# Surrogate-model predictions

crystal & theory & density ρ [g/cc] \\
\hline
amorphous Sb59Ta33Sr8 oxynitride with 23% N & an ML model of a learned potential & 5.90 \\
non-crystalline SiO$_{2}$-MgO-SrO (molar ratio 44:39:17) & an ML model of a learned potential & 3.03 \\
non-crystalline SrO-SiO$_{2}$-TiO$_{2}$ (molar ratio 39:36:25) & an ML model of a learned potential & 3.69 \\
amorphous Mg52Al30Si9Ti9 oxide & an ML model of a learned potential & 2.97 \\
non-crystalline Ge$_{34}$S$_{28}$Si$_{22}$Te$_{11}$Sb$_{5}$ & an ML model of a learned potential & 3.64 \\
non-crystalline SrO-doped Al$_{2}$O$_{3}$ (9.5 mol% SrO) & an ML model of a learned potential & 3.04 \\
amorphous S88La12 oxide & an ML model of a learned potential & 3.18 \\
a-Ga$_{61}$Sb$_{39}$ & an ML model of a learned potential & 5.23 \\
amorphous Si76Ti14Mg10 oxynitride with 39% N & an ML model of a learned potential & 2.79 \\
non-crystalline Se$_{62}$Ge$_{26}$Sb$_{7}$Ga$_{5}$ & an ML model of a learned potential & 4.47 \\
non-crystalline S$_{35}$Te$_{25}$Ga$_{23}$As$_{17}$ & an ML model of a learned potential & 4.28 \\
non-crystalline SiO$_{2}$-MgO-La$_{2}$O$_{3}$ (molar ratio 43.9:40.5:15.6) & an ML model of a learned potential & 3.96 \\
amorphous Si50Mg36Sc14 oxynitride with 22% N & an ML model of a learned potential & 2.88 \\
non-crystalline Se$_{74}$Ge$_{14}$Sb$_{12}$ & an ML model of a learned potential & 4.40 \\
non-crystalline S$_{58}$As$_{22}$Te$_{20}$ & an ML model of a learned potential & 3.52 \\
non-crystalline Ta$_{2}$O$_{5}$-SiO$_{2}$-SrO (molar ratio 37.9:42.8:19.3) & an ML model of a learned potential & 5.38 \\